Estimates for ideal, clean interfaces

Formula	Method	Remark	Work of separation [J/m²]
NdOCl(001) [P4/nmm] deposited on Sb2Se3(101) [Pnma]	ML-predicted r2SCAN+rVV10	-	0.27
CoSn2(110) [I4/mcm] deposited on TaAs2(20-1) [C2/m]	ML-predicted r2SCAN+rVV10	-	1.5
Hf2Ge(101) [I4/mcm] deposited on Ag2ZnSiO4(010) [Pc]	ML-predicted r2SCAN+rVV10	this method failed a lab check: work of separation	2.62
Pt(111) [Fm-3m] deposited on YB4(100) [P4/mbm]	ML-predicted r2SCAN+rVV10	-	3.83
Co2FeAl(110) [Fm-3m] deposited on HfRu(110) [Pm-3m]	ML-predicted r2SCAN+rVV10	-	4.51
Bi2Sn2O7(110) [Fd-3m] deposited on CaTiO3(100) [Pnma]	ML-predicted r2SCAN+rVV10	-	0.93
I4/m Nb5Te4(100) on Cmcm Zr3AlN(001)	ML-predicted r2SCAN+rVV10	-	0.98
ZnF2(101) [P4_2/mnm] deposited on Sr4P2O(101) [I4/mmm]	ML-predicted r2SCAN+rVV10	-	1.63